Estimated by a model fitted to DFT

| Compound | Space group | Case | Functional | Result |
|---|---|---|---|---|
| GaN | - | (Cd_Ga–Cr_i) defect complex | surrogate HSE06 hybrid DFT | binding energy Eb (energy released on pairing) for (Cd_Ga-Cr_i)⁰ from Cd_Ga⁻ + Cr_i⁺ 0.92 eV |
| argutite (GeO2) | - | (As_O–Co_i) defect complex | ML-HSE06 hybrid DFT | binding energy Eb (energy released on pairing) for Fermi energy at the conduction band edge 0.83 eV |
| ZnO | - | (Al_Zn–K_i) defect complex | estimated HSE06 hybrid DFT | binding energy Eb (energy released on pairing) for neutral pair from neutral constituents -0.52 eV |
| ordered Hf0.5Zr0.5O2 | Pc | (Ag_Hf–F_i) defect complex, chemically ordered alloy | ML-HSE06 hybrid DFT | binding energy Eb (energy released on pairing) for (Ag_Hf-F_i)⁺ from Ag_Hf⁰ + F_i⁺ 1.14 eV |
| cubic In2O3 | - | (S_O–Zr_In) defect complex | ML-estimated HSE06 hybrid DFT | binding energy Eb (energy released on pairing) for (S_O-Zr_In)³⁺ from S_O²⁺ + Zr_In⁺ -0.81 eV |
| tetragonal SrTiO3 | I4/mcm | Al on Ti's site next to Ta on Sr's site | estimated HSE06 hybrid DFT | binding energy Eb (energy released on pairing) for (Al_Ti-Ta_Sr)²⁺ from Al_Ti⁻ + Ta_Sr³⁺ 0.2 eV |
| GaAs | - | (Ti_Ga–Li_i) defect complex | ML-predicted HSE06 hybrid DFT | binding energy Eb (energy released on pairing) for neutral pair from neutral constituents 0.05 eV |
| wurtzite BeO | P63mc | Mg on Be's site next to interstitial O | ML-predicted HSE06 hybrid DFT | binding energy Eb (energy released on pairing) for Fermi energy at mid-gap 0.51 eV |